Surrogate-model predictions

With ML-HSE, we obtain for the Y_Cd-F_Te complex in cubic CdTe a binding energy of the complex (energy released on pairing) for (F_Te–Y_Cd)•• from F_Te• + Y_Cd• of 0.06 eV.
With estimated HSE, we obtain for the S_N-F_N complex in wurtzite GaN (space group P6₃mc, #186) a binding energy of the complex (energy released on pairing) for neutral pair from neutral constituents of 0.69 eV.
With surrogate HSE, we obtain for the Ta_Hf-P_O complex in monoclinic HfO₂ (space group P2₁/c, #14) a binding energy of the complex (energy released on pairing) for (P_O–Ta_Hf)•••••••• from P_O••••••• + Ta_Hf• of -1.36 eV.
Calculations on the Cl_O-As_O complex in B1 MgO with surrogate HSE yield a binding energy of the complex (energy released on pairing) for (As_O–Cl_O)• from As_O× + Cl_O• of 0.27 eV.
With surrogate HSE, we obtain for Se migration by the interstitial mechanism in TiO2 (space group I41/amd) (anatase, charge 0) a migration barrier of 1.17 eV.
Calculations on Crᵢ diffusion in zinc-blende ZnSe (q = +2) with ML-r²SCAN yield a migration barrier of 0.74 eV.
With surrogate HSE, we obtain for Re on Sr's site next to interstitial N in tetragonal SrTiO3 (space group I4/mcm) (remark: shallow levels aren't counted) a donor level (+/0) above E_v of 2.71 eV.
Calculations on the Te_O-Cu_Si complex in hafnon (HfSiO₄) with surrogate HSE (remark: shallow levels aren't counted) yield a transition level (4+/3+) below E_c of 6.79 eV.
Calculations on Crᵢ diffusion in ordered ferroelectric Hf₀.₅Zr₀.₅O₂ (q = +1) with ML-r²SCAN yield a migration barrier of 2.24 eV.
With ML-predicted HSE, we obtain for the V_O-Re_Al complex in rhombohedral AlLaO₃ (space group R3̄c, #167) (remark: shallow levels aren't counted) a transition level (4+/3+) above E_v of 2.62 eV.
With ML-predicted r²SCAN, we obtain for migration of the P_O–V_O pair in bixbyite Y₂O₃ (q = -1) a migration barrier of 2.81 eV.
Calculations on the Feᵢ-Zr_Ga complex in cubic GaP with ML-estimated HSE yield a binding energy of the complex (energy released on pairing) for (Zr_Ga–Feᵢ)•• from Zr_Ga• + Feᵢ• of -0.17 eV.
Calculations on the Mo_W-Hf_W complex in 2H-WSe₂ with ML-HSE yield a binding energy of the complex (energy released on pairing) for Fermi energy at mid-gap of -0.14 eV.
With ML-estimated HSE, we obtain for the Nᵢ-Pd_C complex in cubic diamond (C) (remark: shallow levels aren't counted) an acceptor level (0/-) below E_c of 2.48 eV.
With ML-estimated HSE, we obtain for the Feᵢ-Ca_Al complex in α-Al₂O₃ (remark: shallow levels aren't counted) a donor level (+/0) above E_v of 3.6 eV.
Calculations on the Pd_Si-Al_Si complex in diamond cubic Si (space group Fd3̄m, #227) with estimated HSE yield a binding energy of the complex (energy released on pairing) for (Al_Si–Pd_Si)• from Al_Si′ + Pd_Si•• of 1.25 eV.
Calculations on the Y_Sn-Ge_Sn complex in tetragonal rutile SnO₂ with ML-predicted HSE (remark: shallow levels aren't counted) yield an acceptor level (0/-) above E_v of 1.02 eV.
Calculations on the Naᵢ-Be_Zn complex in monoclinic ZnGaInO₄ (space group P2/m, #10) (modeled as an ordered alloy) with ML-HSE yield a binding energy of the complex (energy released on pairing) for neutral pair from neutral constituents of 0.25 eV.
Calculations on the Mo_Ga-C_O complex in monoclinic Ga₂O₃ with ML-HSE (remark: shallow levels aren't counted) yield a triple donor level (3+/2+) above E_v of 1.76 eV.
With estimated HSE, we obtain for Ta on Mo's site next to interstitial Be in 2H-MoS2 (space group P63/mmc) a binding energy of the complex (energy released on pairing) for (Ta_Mo–Beᵢ)• from Ta_Mo′ + Beᵢ•• of 0.97 eV.
With estimated HSE, we obtain for the Mnᵢ-Coᵢ complex in 4H-SiC (space group P6₃mc, #186) a binding energy of the complex (energy released on pairing) for (Coᵢ–Mnᵢ)•• from Coᵢ• + Mnᵢ• of 0.33 eV.
With ML-HSE, we obtain for the Ta_La-C_La complex in A-type La₂O₃ (remark: shallow levels aren't counted) a transition level (3-/4-) above E_v of 4.61 eV.
Calculations on S migration by the vacancy mechanism in BeO (space group P63mc) (wurtzite, on O's site, paired with a vacancy of O, charge +2) with estimated r²SCAN yield a migration barrier of 2.62 eV.
With ML-r²SCAN, we obtain for Zr migration by the vacancy mechanism in BAs (space group F-43m) (zinc-blende, on B's site, paired with a vacancy of B, charge -4) a migration barrier of 3.77 eV.
With estimated HSE, we obtain for the Mnᵢ-Mnᵢ complex in zinc-blende GaAs (space group F4̄3m, #216) a binding energy of the complex (energy released on pairing) for neutral pair from neutral constituents of 0.65 eV.
Calculations on the Si_O-Sb_Sc complex in C-type Sc₂O₃ with ML-HSE yield a binding energy of the complex (energy released on pairing) for (Sb_Sc–Si_O)′′′′ from Sb_Sc′′ + Si_O′′ of 0.37 eV.
With ML-HSE, we obtain for a vacancy of As next to interstitial F in zinc-blende AlAs (space group F-43m) a binding energy of the complex (energy released on pairing) for (V_As–Fᵢ)× from V_As• + Fᵢ′ of 1.78 eV.
Calculations on the Kᵢ-P_Si complex in β-Si₃N₄ with ML-predicted HSE (remark: shallow levels aren't counted) yield a transition level (0/2-) above E_v of 4.37 eV.
With surrogate HSE, we obtain for the Mn_Al-Ca_Al complex in wurtzite AlN (remark: shallow levels aren't counted) a double donor level (2+/+) above E_v of 0.1 eV.
With estimated r²SCAN, we obtain for Asᵢ diffusion in monoclinic ZrO₂ (q = +1) a migration barrier of 2.73 eV.
With ML-predicted HSE, we obtain for the Na_B-Ge_B complex in cubic BN (space group F4̄3m, #216) a binding energy of the complex (energy released on pairing) for (Ge_B–Na_B)× from Ge_B• + Na_B′ of 0.99 eV.
With ML-HSE, we obtain for migration of the As_O–V_O pair in wurtzite ZnO (q = +1) a migration barrier of 2.26 eV.